a β-Al0.25In0.25Ga1.5O3/β-(AlxIn1−x)2O3 (x = 0.75) heterostructure (substrate: β-AlIn0.25Ga0.75O3(010)) was studied in an ML model of a dielectric-dependent hybrid + SOC (remark: this method failed a lab check), where its valence band offset (β-Al0.25In0.25Ga1.5O3 relative to β-Al1.5In0.5O3) equals 0.3 eV.

amorphous B51Y32Si17 oxide was studied in ML-r²SCAN+rVV10 (remark: a learned potential made the glass), where its density ρ equals 3.4 g/cm^3.

Within ML-r²SCAN+U, Ba4Sc2Zn3Mo3O18 (P42/mnm) is found to have a formation energy per atom of -2.7 eV/atom.

Rb3HfS3 (P21/c) was studied in ML-r²SCAN+rVV10, where its estimated Eg equals 0.8 eV.

Ca2Cu12Li3Rh (#160) was studied in ML-r²SCAN, where its formation energy per atom equals -0.1 eV/atom.

Within ML-HSE, NbO8PtVZn (#2) is found to have an estimated Eg of 2.9 eV.

Within ML-r²SCAN+rVV10, C3H5ClCu2N4O (C2/c) is found to have a hole effective mass of 10 m_0.

amorphous SiO2/HfO2 with a mixed-oxide dipole layer (50% Tm, 50% Sr) was studied in ML-r²SCAN (remark: a learned potential made the glass; this method failed a lab check; the HfO2 is largely crystalline), where its threshold voltage shift ΔVth equals -0.76 V.

Within ML-r²SCAN, Be4Li (#87) is found to have an intrinsic resistivity at 300 K of 8 uOhm cm.

Within ML-r²SCAN+rVV10, Cu(001) on BeO(10−10) (wurtzite structure) (remark: this method failed a lab check) is found to have an ideal work of separation of 0.7 J/m^2.

Within ML-r²SCAN, the interface between Be3W and a-ZrO2 (remark: a learned potential made the glass; this method failed a lab check) is found to have a Φm,eff of 3.8 eV.

BaZrWO6 (P-31c) was studied in ML-r²SCAN, where its isotope-pure κph at T = 300 K, averaged over directions (BTE, r2SCAN) equals 2.4 W/mK.

Within ML-RPBE, a (011)-oriented PdSi surface (#62) is found to have a RPBE adsorption energy of H of -0.5 eV.

Within ML-GGA-PBEsol, Cu3Sn2 (#166) is found to have an intrinsic resistivity at 300 K of 8 uOhm cm.

Within ML-HSE06 + SOC, an InxAl1−xP (x = 0.3125)/AlxGa1−xAs (x = 0.875) heterostructure (substrate: GaAs(001)) (remark: this method failed a lab check) is found to have a valence band offset (In0.3125Al0.6875P relative to Al0.875Ga0.125As) of -0.3 eV.

B/Ir site exchange in B2Ir2Zn (#139) (charge: 0) was studied in ML-r²SCAN, where its site-exchange energy for two neighboring atoms equals 4.0 eV.

a Zn0.8125Mg0.1875S0.1875Se0.8125/Zn0.5625Mg0.4375S0.625Te0.375 heterostructure (substrate: GaAs(110)) was studied in ML-HSE06 + SOC (remark: this method failed a lab check), where its conduction band offset (Zn0.5625Mg0.4375S0.625Te0.375 relative to Zn0.8125Mg0.1875S0.1875Se0.8125) equals 0.3 eV.

Within ML-r²SCAN, Na2O2Pt (#71) is found to have a hole effective mass of 2.3 m_0.

Within ML-r²SCAN+U and HSE06, Ac3LaCo4O12 (P4/nmm) is found to have an ε(0) of 29.

Within ML-r²SCAN+rVV10, the Ce(001)–Ta2O5(100) interface (remark: this method failed a lab check) is found to have an ideal work of separation of 2.1 J/m^2.

Within ML-r²SCAN on a learned potential's paths, Mg migration by the vacancy mechanism in MgSiN2 (Pna21) (charge: 2, path: the easiest) is found to have a migration energy barrier of 0.6 eV.

Within ML-HSE, Hf3MgO9Ti (#188) is found to have an ε_inf of 4.3.

Cr on Cu's site in Na2Cu4S3 (C2/m) (in the growth that favours it most) was studied in ML-r²SCAN with HSE06 band edges (remark: further charges may be stable), where its formation energy (EF = Eg/2) equals 1.6 eV.

Within ML-r²SCAN+U, F8NiY2 (#15) is found to have a hole effective mass of 22 m_0.